LaFe3S6 in P6_3/mcm
functional: ML-HSE
predicted band gap: 1.15 eV

ZrPO4 in Cm
functional: ML-HSE
predicted band gap: 4.90 eV

Ac2Mg6ScN7 in P-42m
functional: ML-HSE
predicted band gap: 2.53 eV

Co2InSnO6 in R3
functional: ML-HSE
predicted band gap: 3.18 eV

ZrCrNiSnTe8 in P1
functional: ML-HSE
predicted band gap: 0.00 eV

GaNi6O7F6 in R3m
functional: ML-HSE
predicted band gap: 0.33 eV

KGaP4O12 in C2/m
functional: ML-GW (G₀W₀@HSE06)
predicted band gap: 9.49 eV

MgZr2Te3 in R-3m
functional: ML-HSE
predicted band gap: 0.00 eV

C11H8Cl3HgN3O in C2/m
functional: ML-HSE
predicted band gap: 3.27 eV

Ca2YPaAs4 in P2/m
functional: ML-HSE
predicted band gap: 0.69 eV

Mg6SnO8 in Fm-3m
functional: ML-HSE
predicted band gap: 5.59 eV

ZrGeTe3 in C2/m
functional: ML-HSE
predicted band gap: 0.29 eV

Ga(OLi)2·Li2O in Cc
functional: ML-DD-r2SCANH with spin-orbit coupling
predicted band gap: 5.27 eV

NaCa2V2O6F3 in P2_1
functional: ML-HSE
predicted band gap: 4.60 eV

Ca2Nd6Ge3 in P-62m
functional: ML-HSE
remark: 4f levels left out
predicted band gap: 0.00 eV

K2NaPuBr6 in P2_1/c
functional: ML-HSE
predicted band gap: 3.57 eV

Rb2LiYbTa2O9 in P-4m2
functional: ML-HSE
predicted band gap: 2.77 eV

Sr2Al2Zr2O9 in Cmmm
functional: ML-HSE
predicted band gap: 5.26 eV

Na2Cu2USe4 in C2/m
functional: ML-HSE
predicted band gap: 1.58 eV

Nd4Se7 in P4_1
functional: ML-HSE
remark: 4f levels left out
predicted band gap: 0.63 eV

NaSb3PbF14 in R-3
functional: ML-HSE
predicted band gap: 5.91 eV

Ra2Ge3SiO10 in P21
functional: ML-DD-r2SCANH with spin-orbit coupling
predicted band gap: 7.23 eV

CoTaSe4 in P2_1/m
functional: ML-HSE
predicted band gap: 0.00 eV

Sn2Sb8Te7S7 in P-3m1
functional: ML-GW (G₀W₀@r2SCAN)
predicted band gap: 0.52 eV

TlCr3S5 in C2/m
functional: ML-HSE
predicted band gap: 1.71 eV

Sb2O3 in Cmce
functional: ML-HSE
predicted band gap: 3.34 eV

CeHfO4 in I41/amd
functional: ML-DD-r2SCANH with spin-orbit coupling
predicted band gap: 3.71 eV

Mn(AlF4)F in P1
functional: ML-HSE
predicted band gap: 5.94 eV

NaCe3Pa3S8 in R-3m
functional: ML-HSE
predicted band gap: 0.00 eV

PtThTe2 in P3m1
functional: ML-HSE
predicted band gap: 0.90 eV

C20H8O6 in I4_1md
functional: ML-HSE
predicted band gap: 2.93 eV

Sm2NiMnO6 in P3
functional: ML-HSE
remark: 4f levels left out
predicted band gap: 3.05 eV